TiNi3Pt4 in I4/mmm by ML-r2SCAN meta-GGA → unscreened plasma frequency 3.69 eV
La8NiAl2 in C2/m by ML-r2SCAN meta-GGA → unscreened plasma frequency 2.28 eV
Sr7Ca5 in P4/mnc by ML-r2SCAN meta-GGA → unscreened plasma frequency 2.34 eV
Th5CdSi3Ge in R3m by ML-r2SCAN, from the Fermi surface → mean plasma frequency 2.34 eV
Pd<sub>2</sub>HfSc in C2, no. 5 by ML-r2SCAN meta-GGA → unscreened plasma frequency 3.65 eV
Ti5Al2Zn2Fe6 in I4 by ML-r2SCAN meta-GGA → unscreened plasma frequency 2.37 eV
V<sub>3</sub>Mo<sub>5</sub> in I4/mcm, no. 140 by ML-r2SCAN, from the Fermi surface → mean plasma frequency 5.53 eV
Au<sub>3</sub>AgZr<sub>4</sub> in P4mm, no. 99 by ML-r2SCAN meta-GGA → unscreened plasma frequency 3.85 eV